Output of a DFT surrogate for materials that may not exist (not first-principles results)

Formula & Space group & Functional & Remark & Result \\
\hline
SrHfGeSe₅ & C2/c & ML-DFT-r2SCAN & - & shear modulus G 17.0 GPa \\
ScCdAl & R3m & ML-DFT-r2SCAN & - & shear modulus G 52 GPa \\
In₀.₈₁₂₅Ga₀.₁₈₇₅As₀.₄₃₇₅P₀.₅₆₂₅–InAs₀.₄₃₇₅P₀.₅₆₂₅ heterointerface on InP(110) & - & ML-HSE06 with spin–orbit coupling & this method failed a lab check & VBO (In₀.₈₁₂₅Ga₀.₁₈₇₅As₀.₄₃₇₅P₀.₅₆₂₅ − InAs₀.₄₃₇₅P₀.₅₆₂₅) -0.07 eV \\
HfGaCuTeAu4 & Fm-3m & ML-DFT-r2SCAN & - & resistivity ρ at 300 K 47 micro-ohm cm \\
amorphous Hf74Lu19Ge7 oxide & - & ML-r2SCAN+rVV10 & a learned potential made the glass & Young's modulus 138 GPa \\
P4/nmm SnO(001) on F-43m BeSe(111)A, fit 2 & - & ML-r2SCAN+rVV10 with HSE06 band edges & - & VBO (SnO − BeSe) 0.70 eV \\
ZrV₁₂Si₅ & Im3̄m & ML-DFT-r2SCAN & - & shear modulus G 83 GPa \\
SrMg₂In(101̄2) surface & P6₃/mmc & ML-DFT-r2SCAN & - & surface energy γ 0.66 J m-2 \\